Surrogate-model predictions

ML-estimated HSE06 predicts that C on O's site next to S on O's site in rutile SnO2 (space group P42/mnm) has a pairing energy (positive if bound) for C_O⁰ + S_O⁰ -> (C_O–S_O)⁰ of 1.26 eV. ML-predicted HSE06 gives the fluorine-barium pair (F_S–Ba_Mo) in 2H-molybdenum disulfide (space group P6₃/mmc) a pairing energy (positive if bound) for neutral defects of 2.24 eV. ML-HSE06 predicts that the chlorine-oxygen pair (Clᵢ–O_N) in zinc-blende boron nitride has a pairing energy (positive if bound) for n-type limit, E_F = E_c of 1.85 eV. ML-predicted HSE06 gives the niobium-hafnium pair (Nb_Zn–Hf_Zn) in ZnTe (zinc telluride) (remark: shallow levels aren't counted) a triple donor level (2+/3+) above E_v of 0.68 eV. ML-HSE06 gives Ag on C's site next to Ti on Si's site in 4H-SiC (space group P63mc) a pairing energy (positive if bound) for Ag_C²⁺ + Ti_Si⁰ -> (Ag_C–Ti_Si)²⁺ of 0.96 eV. ML-predicted HSE06 gives Ta on Cd's site next to W on Cd's site in zinc-blende CdTe (space group F-43m) a pairing energy (positive if bound) for Ta_Cd⁺ + W_Cd⁺ -> (Ta_Cd–W_Cd)²⁺ of -0.14 eV. ML-estimated HSE06 predicts that the sodium-gallium pair (Na_Si–Ga_Si) in HfSiO₄ (hafnium silicate) (space group I4₁/amd) has a pairing energy (positive if bound) for Ga_Si⁻ + Na_Si⁰ -> (Ga_Si–Na_Si)⁻ of 0.35 eV. ML-HSE06 predicts that the nitrogen-aluminum pair (Nᵢ–Al_In) in cubic indium oxide (remark: shallow levels aren't counted) has a triple donor level (2+/3+) above E_v of 0.5 eV. surrogate HSE06 gives the nitrogen-titanium pair (Nᵢ–Ti_Si) in Si (silicon) a pairing energy (positive if bound) for neutral defects of 0.7 eV. estimated HSE06 predicts that the molybdenum-molybdenum pair (Mo_Ga–Mo_Ga) in β-gallium oxide (space group C2/m) has a pairing energy (positive if bound) for neutral defects of 0.19 eV. surrogate HSE06 gives the sodium-hydrogen pair (Naᵢ–Hᵢ) in zinc-blende Si₀.₅Ge₀.₅ (space group F-43m) (atomically ordered alloy) (remark: shallow levels aren't counted) a transition level (0/2+) below E_c of 1.07 eV. estimated HSE06 gives the zirconium-fluorine pair (Zr_Ge–F_O) in α-quartz germanium dioxide (space group P3₁21) a pairing energy (positive if bound) for n-type limit, E_F = E_c of 0.53 eV. ML-estimated r2SCAN gives the scandium–vacancy pair moving on the gallium sublattice in GaSb (gallium antimonide) (3- charge state) a migration barrier of 1.91 eV. ML-estimated HSE06 predicts that the tin-boron pair (Sn_Ga–B_Ga) in InGaZnO₄ (IGZO) (space group P2/m) (atomically ordered alloy) has a pairing energy (positive if bound) for B_Ga⁰ + Sn_Ga⁺ -> (B_Ga–Sn_Ga)⁺ of 0.17 eV. ML-HSE06 gives Re on Ga's site next to Y on Ga's site in zinc-blende GaP (space group F-43m) a pairing energy (positive if bound) for Re_Ga⁺ + Y_Ga⁰ -> (Re_Ga–Y_Ga)⁺ of 0.18 eV. ML-predicted HSE06 predicts that the antimony-magnesium pair (Sb_Al–Mg_Al) in AlAs (aluminum arsenide) has a pairing energy (positive if bound) for Mg_Al⁻ + Sb_Al⁰ -> (Mg_Al–Sb_Al)⁻ of 0.11 eV. ML-HSE06 gives the iron-silver pair (Fe_Ti–Ag_Sr) in tetragonal strontium titanate a pairing energy (positive if bound) for Ag_Sr⁻ + Fe_Ti⁺ -> (Ag_Sr–Fe_Ti)⁰ of 0.12 eV. surrogate HSE06 gives the titanium-lithium pair (Ti_Al–Li_Al) in alpha-alumina (space group R-3c) a pairing energy (positive if bound) for Li_Al⁰ + Ti_Al⁺ -> (Li_Al–Ti_Al)⁺ of 0.5 eV. surrogate HSE06 predicts that diffusion of interstitial manganese in ordered ferroelectric Hf₀.₅Zr₀.₅O₂ (space group Pc) (2+ charge state) has a migration barrier of 2.46 eV. ML-HSE06 gives the hafnium-chlorine pair (Hf_Mg–Cl_O) in MgO (magnesium oxide) a pairing energy (positive if bound) for n-type limit, E_F = E_c of 0.54 eV. ML-HSE06 gives the lanthanum-chlorine pair (Laᵢ–Cl_O) in rhombohedral perovskite lanthanum aluminate a pairing energy (positive if bound) for n-type limit, E_F = E_c of 0.24 eV. surrogate HSE06 predicts that B on Hf's site next to Sn on Hf's site in monoclinic HfO2 (space group P21/c) (remark: shallow levels aren't counted) has a donor level (0/+) above E_v of 0.72 eV. ML-HSE06 gives the tantalum-lithium pair (Ta_Al–Li_Al) in AlN (aluminum nitride) a pairing energy (positive if bound) for neutral defects of 7.42 eV. ML-estimated HSE06 predicts that the niobium-molybdenum pair (Nb_Y–Mo_Y) in cubic yttrium oxide (space group Ia-3) has a pairing energy (positive if bound) for Mo_Y⁺ + Nb_Y⁺ -> (Mo_Y–Nb_Y)²⁺ of 0.14 eV.